Neural-network predictions (not calculations).

Within ML-r2SCAN meta-GGA, CaZnPb intermetallic (space group #194) is found to have a bulk modulus of 43 GPa.
a β-Al1.25In0.25Ga0.5O3/β-Ga1.25Al0.75O3 heterostructure on a (−201) β-Al0.75In0.25GaO3 substrate was studied in an ML model of a dielectric-dependent hybrid with spin–orbit coupling (remark: this method failed a lab check), where its band offset CBM(second layer) − CBM(first layer) equals -0.2 eV.
Within an ML model of a dielectric-dependent hybrid with spin–orbit coupling, a CaHf0.5Zr0.5O3/Sr0.5Ba0.5ZrO3 heterostructure on a (001) KTaO3 substrate (remark: this method failed a lab check) is found to have a band offset CBM(second layer) − CBM(first layer) of -0.8 eV.
Within ML-r2SCAN+rVV10, Zr61N16O6H17 glass (2.115 g/cc) (remark: a learned potential made the glass) is found to have a modulus of elasticity in tension of 118 GPa.
Within ML-r2SCAN, quasi-harmonic to first order, Ga2TaY3Ba3Ge5 (space group #129) is found to have a mean linear thermal expansion coefficient at room temperature from r2SCAN of 13 ×10⁻⁶ K⁻¹.
Within ML-RPBE, the (010) surface of Ta2O5 (tantala) (space group #59) is found to have a RPBE ΔE_ads(*H) of 0.9 eV.
Within ML-r2SCAN meta-GGA, lanthanum vanadium zinc sulfide (La6V21ZnS8) (space group #7) is found to have a rigidity modulus of 53 GPa.
strontium tin fluoride (SrSn2F6) (space group #8) was studied in ML-HSE06 hybrid DFT, where its predicted band gap Eg equals 4.6 eV.
Within ML-r2SCAN meta-GGA, a neutral N vacancy in Zr2ZnN (space group Cmcm) (N-rich) is found to have a defect formation energy of 4.2 eV.
The (10-10) surface of strontium beryllium oxide (SrBeO2) (space group #167) was studied in ML-r2SCAN meta-GGA, where its IP equals 4.2 eV.
S and In on each other's sites in In2TeS4 (space group #132) (charge: 0) was studied in ML-r2SCAN meta-GGA, where its energy cost of swapping two nearby atoms equals 2.8 eV.
Within ML-r2SCAN+rVV10, the (10-1) surface of Ti2O7S (space group #13) is found to have an IP of 8.3 eV.
the crystalline Al3ZrN4–a-HfO2 interface was studied in ML-r2SCAN meta-GGA (remark: a learned potential made the glass; this method failed a lab check), where its effective work function equals 3.5 eV.
Within ML-r2SCAN+rVV10 with HSE06 band edges, a cubic Si(100)/tetragonal Bi2O2Te(103) stack is found to have a band offset VBM(film) − VBM(substrate) of 0.2 eV.
Within ML-r2SCAN meta-GGA, amorphous La58Al30Sb12 oxide (remark: a learned potential made the glass) is found to have an energy of formation (E_form) of -3.3 eV per atom.
A dilute Ru solute in Ir (iridium) (space group #225) was studied in ML-r2SCAN meta-GGA, where its solution energy relative to the elemental solute equals -0.2 eV.
The (111) surface of Nb2CrSiO10 (space group #81) was studied in ML-r2SCAN meta-GGA, where its IP equals 8.1 eV.
Within ML-r2SCAN meta-GGA, Pb7Ti3O20 (space group Cmmm) is found to have a mh* of 2.0 m₀.
Cu2Hf2O5 (space group C2/m) was studied in ML-DFT (PBEsol), where its formation energy from the elements equals -2.4 eV per atom.
Within ML-r2SCAN meta-GGA, a dilute Ir solute in Ni (nickel) (space group #139) is found to have a solution energy relative to the elemental solute of 0.2 eV.
Ba2ScNbO6 (space group P21/c) (at 300 K) was studied in ML-r2SCAN meta-GGA, where its monoisotopic lattice thermal conductivity equals 3.2 W/m·K.
Within ML-HSE06 with spin–orbit coupling, an In0.3125Al0.125Ga0.5625P0.4375Sb0.5625/Ga0.6875In0.3125As heterostructure on a (110) Ge substrate (remark: this method failed a lab check) is found to have a band offset VBM(first layer) − VBM(second layer) of 0.5 eV.
Within ML-r2SCAN meta-GGA, Al5ZnCo2Ru2 intermetallic (space group #5) is found to have a plasma energy of 3.0 eV.
magnesium aluminum titanium oxide (MgAl2Ti3O10) (space group #2) was studied in ML-r2SCAN meta-GGA, where its rigidity modulus equals 100 GPa.
Within ML-r2SCANh, AgCoS2 (space group P63/mmc) is found to have a formation energy from the elements of -0.5 eV per atom.
Within ML-r2SCAN+rVV10, the (001) surface of Cd3SiS5 (space group #62) is found to have a surface energy γ of 0.5 J/m².
Within ML-r2SCAN meta-GGA, the (310) surface of HfTa intermetallic (space group #221) is found to have a surface energy γ of 2.1 J/m².
Within ML-r2SCAN+rVV10, a dilute Nb solute in Sb (space group R-3m) is found to have a solution energy relative to the elemental solute of 1.6 eV.
Within an ML model of a dielectric-dependent hybrid with spin–orbit coupling, a PbHfO3/KNbO3 heterostructure on a (001) PrScO3 substrate (remark: this method failed a lab check) is found to have a band offset CBM(second layer) − CBM(first layer) of -1.2 eV.
tetragonal TaMoN(001) on top of cubic Au(111) was studied in ML-r2SCAN+rVV10 (remark: this method failed a lab check), where its interfacial work of separation equals 1.9 J/m².
Within ML-r2SCAN+rVV10 with HSE06 band edges, a cubic PbTiO3(100)/tetragonal BaMoO4(001) stack is found to have a band offset VBM(film) − VBM(substrate) of 2.4 eV.
Within ML-HSE06 with spin–orbit coupling, a Ga0.6875In0.3125As/Al0.25Ga0.75As0.625Sb0.375 heterostructure on a (001) In0.125Al0.875As substrate (remark: this method failed a lab check) is found to have a band offset VBM(first layer) − VBM(second layer) of -0.3 eV.